Machine-learning estimates for possibly hypothetical materials.

With ML-r2SCAN with HSE06 band edges, we obtain for the Si(111)–Nb6C5 interface (remark: this method failed a lab check) an electron barrier of 0.3 eV.
With ML-r2SCAN with HSE06 band edges, we obtain for the c-BN(110)–YGa2 interface (remark: this method failed a lab check) an electron barrier of 2.5 eV.
With ML-r2SCAN with HSE06 band edges, we obtain for the CdTe(001)–Pt3Sn interface (remark: this method failed a lab check) an electron barrier of 0.4 eV.
Calculations on NiAl on AlP(001) with ML-r2SCAN with HSE06 band edges (remark: this method failed a lab check) yield an electron barrier of 0.7 eV.
With ML-r2SCAN with HSE06 band edges, we obtain for the CdS(10-10)–LaPd5 interface (remark: this method failed a lab check) an electron barrier of 0.0 eV.
With ML-r2SCAN with HSE06 band edges, we obtain for the AlGaN2(000-1)–CaSi interface (remark: this method failed a lab check) an electron barrier of 2.1 eV.
With ML-r2SCAN with HSE06 band edges, we obtain for the AlP(001)–MgIn interface (remark: this method failed a lab check) an electron barrier of 0.5 eV.
With ML-r2SCAN with HSE06 band edges, we obtain for TiCo2Ga on 4H-SiC(0001) (remark: this method failed a lab check) an electron barrier of 1.2 eV.
Calculations on the AlGaN2(000-1)–HfRh3 interface with ML-r2SCAN with HSE06 band edges (remark: this method failed a lab check) yield an electron barrier of 2.0 eV.
Calculations on the F-terminated diamond(100)–CoSi2 interface with ML-r2SCAN with HSE06 band edges (remark: this method failed a lab check) yield an electron barrier of 1.8 eV.
With ML-r2SCAN with HSE06 band edges, we obtain for VPd2 on diamond(001) (remark: this method failed a lab check) an electron barrier of 4.0 eV.
With ML-r2SCAN with HSE06 band edges, we obtain for the Si(100)–WGe2 interface (remark: this method failed a lab check) an electron barrier of 0.5 eV.
Calculations on WN on Si(001), with segregated Ti with ML-r2SCAN with HSE06 band edges (remark: this method failed a lab check) yield an electron barrier of 0.4 eV.
With ML-r2SCAN with HSE06 band edges, we obtain for the diamond(110)–Er5Si3 interface (remark: this method failed a lab check; 4f levels left out) an electron barrier of 4.2 eV.
Calculations on the Ge(110)–GdB6 interface with ML-r2SCAN with HSE06 band edges (remark: this method failed a lab check; 4f levels left out) yield an electron barrier of 0.4 eV.
Calculations on the AlN(000-1)–RhTe2 interface with ML-r2SCAN with HSE06 band edges (remark: this method failed a lab check) yield an electron barrier of 3.6 eV.
Calculations on Ca3Au on 6H-SiC(0001) with ML-r2SCAN with HSE06 band edges (remark: this method failed a lab check) yield an electron barrier of 1.0 eV.
With ML-r2SCAN with HSE06 band edges, we obtain for Zr3Au on H-terminated diamond(001) (remark: this method failed a lab check) an electron barrier of 4.4 eV.
Calculations on Ir on AlN(10-10) with ML-r2SCAN with HSE06 band edges (remark: this method failed a lab check) yield an electron barrier of 3.3 eV.
Calculations on the CdZnTe2(110)–TiAl3 interface with ML-r2SCAN with HSE06 band edges (remark: this method failed a lab check) yield an electron barrier of 0.5 eV.
Calculations on the AlP(001)–HfRh3 interface with ML-r2SCAN with HSE06 band edges (remark: this method failed a lab check) yield an electron barrier of 0.7 eV.
Calculations on the AlGaN2(000-1)–Nb2Se3 interface with ML-r2SCAN with HSE06 band edges (remark: this method failed a lab check) yield an electron barrier of 2.6 eV.
With ML-r2SCAN with HSE06 band edges, we obtain for the AlN(000-1)–CoIn2 interface (remark: this method failed a lab check) an electron barrier of 3.4 eV.
Calculations on the GaN(000-1)–ScGa3 interface with ML-r2SCAN with HSE06 band edges (remark: this method failed a lab check) yield an electron barrier of 0.8 eV.